Surrogate-model predictions for possibly hypothetical materials (not calculations):

tetragonal PrOCl (001)/rhombohedral AlF3 (10-14) heterojunction by ML-r²SCAN+rVV10 with HSE06 band edges (remark: 4f levels left out) → barrier height for holes going from PrOCl to AlF3 4.55 eV
cubic CaS (100)/cubic MgS (100) heterojunction, coincidence cell 2 by ML-r²SCAN+rVV10 with HSE06 band edges → barrier height for holes going from CaS to MgS 0.12 eV
P-3m1 SnSe2(0001) on P63/mmc InSe(0001) by ML-r²SCAN+rVV10 with HSE06 band edges → barrier height for holes going from SnSe2 to InSe -0.67 eV
triclinic HfZrO4 (110) [baddeleyite (110)]/tetragonal SrMoO4 (001) heterojunction by ML-r²SCAN+rVV10 with HSE06 band edges → barrier height for holes going from HfZrO4 to SrMoO4 1.20 eV
Fm-3m NaBr(100) on P-31m SrSb2O6(11-20) by ML-r²SCAN+rVV10 with HSE06 band edges → barrier height for holes going from NaBr to SrSb2O6 1.18 eV
cubic GaN (110)/rhombohedral NiCl2 (0001) heterojunction by ML-r²SCAN+rVV10 with HSE06 band edges → barrier height for holes going from GaN to NiCl2 1.74 eV
rhombohedral GeSb2Te4 (0001)/cubic Na2S (111) heterojunction by ML-r²SCAN+rVV10 with HSE06 band edges → barrier height for holes going from GeSb2Te4 to Na2S 0.55 eV
orthorhombic GeAsSe (001)/cubic NaF (100) heterojunction by ML-r²SCAN+rVV10 with HSE06 band edges → barrier height for holes going from GeAsSe to NaF 2.57 eV
tetragonal BaWO4 (001)/cubic Cu3NbS4 (110) heterojunction by ML-r²SCAN+rVV10 with HSE06 band edges → barrier height for holes going from BaWO4 to Cu3NbS4 -3.02 eV
rhombohedral NaErS2 (0001)/orthorhombic BaTiO3 (010) heterojunction by ML-r²SCAN+rVV10 with HSE06 band edges (remark: 4f levels left out) → barrier height for holes going from NaErS2 to BaTiO3 2.18 eV
zinc-blende AlSb (100)/monoclinic Al2O3 (100) heterojunction by ML-r²SCAN+rVV10 with HSE06 band edges → barrier height for holes going from AlSb to Al2O3 4.45 eV
zircon-type HfSiO4 (110)/rhombohedral KTbS2 (0001) heterojunction, coincidence cell 2 by ML-r²SCAN+rVV10 with HSE06 band edges (remark: 4f levels left out) → barrier height for holes going from HfSiO4 to KTbS2 -5.92 eV
hexagonal CdSe (10-10)/cubic SrTiO3 (110) heterojunction by ML-r²SCAN+rVV10 with HSE06 band edges → barrier height for holes going from CdSe to SrTiO3 1.56 eV
6H SiC (10-10)/β-In2S3 (001) heterojunction by ML-r²SCAN+rVV10 with HSE06 band edges → barrier height for holes going from SiC to In2S3 0.28 eV
rhombohedral GeTe (11-20)/cubic BaSnO3 (110) heterojunction by ML-r²SCAN+rVV10 with HSE06 band edges → barrier height for holes going from GeTe to BaSnO3 3.12 eV
P6/mmm Li3N(10-10) on I4/mcm BaTe2(112) by ML-r²SCAN+rVV10 with HSE06 band edges → barrier height for holes going from Li3N to BaTe2 -0.14 eV
rhombohedral AlF3 (01-12)/aragonite-type LaBO3 (101) heterojunction by ML-r²SCAN+rVV10 with HSE06 band edges → barrier height for holes going from AlF3 to LaBO3 -4.62 eV
cubic ScPtSb (100)/cubic K2SnCl6 (100) heterojunction, coincidence cell 2 by ML-r²SCAN+rVV10 with HSE06 band edges → barrier height for holes going from ScPtSb to K2SnCl6 3.87 eV
rhombohedral Bi2GeTe4 (0001)/tetragonal SrHCl (001) heterojunction by ML-r²SCAN+rVV10 with HSE06 band edges → barrier height for holes going from Bi2GeTe4 to SrHCl 1.78 eV
I4/mmm SnF4(001) on Fd-3m Si(100), fit 3 by ML-r²SCAN+rVV10 with HSE06 band edges → barrier height for holes going from SnF4 to Si -5.03 eV
cubic BaF2 (110)/SiC (111)A (F-43m) heterojunction, coincidence cell 2 by ML-r²SCAN+rVV10 with HSE06 band edges → barrier height for holes going from BaF2 to SiC -5.44 eV
Amm2 BaTiO3(100) on Ia-3 Dy2O3(110) by ML-r²SCAN+rVV10 with HSE06 band edges (remark: 4f levels left out) → barrier height for holes going from BaTiO3 to Dy2O3 0.24 eV
cubic SrO (100)/cubic ZnSe (100) heterojunction by ML-r²SCAN+rVV10 with HSE06 band edges → barrier height for holes going from SrO to ZnSe -1.38 eV
monoclinic SrBi2O4 (100)/rhombohedral BaTiO3 (11-20) heterojunction by ML-r²SCAN+rVV10 with HSE06 band edges → barrier height for holes going from SrBi2O4 to BaTiO3 1.17 eV
β-SiB3 (010)/rhombohedral CaCO3 (0001) heterojunction by ML-r²SCAN+rVV10 with HSE06 band edges → barrier height for holes going from SiB3 to CaCO3 2.81 eV
tetragonal AgIn5Se8 (001)/rhombohedral RbErS2 (10-11) heterojunction, coincidence cell 3 by ML-r²SCAN+rVV10 with HSE06 band edges (remark: 4f levels left out) → barrier height for holes going from AgIn5Se8 to RbErS2 0.10 eV
tetragonal MgF2 (110)/M'-GdTaO4 (001) heterojunction by ML-r²SCAN+rVV10 with HSE06 band edges (remark: 4f levels left out) → barrier height for holes going from MgF2 to GdTaO4 -2.42 eV
tetragonal InGaP2 (001) [zincblende (100)]/monoclinic AlNbO4 (20-1) heterojunction by ML-r²SCAN+rVV10 with HSE06 band edges → barrier height for holes going from InGaP2 to AlNbO4 2.65 eV
P42/mnm GeO2(100) on I4/mmm Ca4As2O(001) by ML-r²SCAN+rVV10 with HSE06 band edges → barrier height for holes going from GeO2 to Ca4As2O -3.55 eV
orthorhombic YCuS2 (101)/kesterite Cu2ZnSnS4 (001) heterojunction, coincidence cell 2 by ML-r²SCAN+rVV10 with HSE06 band edges → barrier height for holes going from YCuS2 to Cu2ZnSnS4 -0.61 eV
cubic ZnSe (110)/GaSe (0001) (P6_3/mmc) heterojunction by ML-r²SCAN+rVV10 with HSE06 band edges → barrier height for holes going from ZnSe to GaSe -0.67 eV
P63/mmc InSe(0001) on Pca21 HfO2(100) by ML-r²SCAN+rVV10 with HSE06 band edges → barrier height for holes going from InSe to HfO2 2.78 eV